crystal & symmetry & case & theory & ionization energy [eV] \\
\hline
trigonal O2 Pb3 Sr9 & P-3m1, #164 & (0001) face & ML-r2SCAN & 2.83 \\
Ga3AsSe3 & R3m & (11-20) surface & ML-r2SCAN+rVV10 & 5.69 \\
monoclinic F3 Fr2 Li1 & C2/m, #12 & (201) face & ML-r2SCAN & 5.45 \\
monoclinic Be1 Ge1 O4 Sr1 & Cc, #9 & (11-1) face & ML-r2SCAN & 5.72 \\
tetragonal Mg1 O4 Sn1 Zr1 & I4/mmm, #139 & (110) face & ML-r2SCAN+rVV10 & 5.01 \\
orthorhombic Bi2 Ca2 O5 & Cmce, #64 & (100) face & ML-r2SCAN & 4.95 \\
monoclinic C8H17B10NO & P2_1, #4 & (101) face & ML-r2SCAN+rVV10 & 6.17 \\
cubic Mg2 S1 Se7 Sn3 & P2_13, #198 & (100) face & ML-r2SCAN & 6.04 \\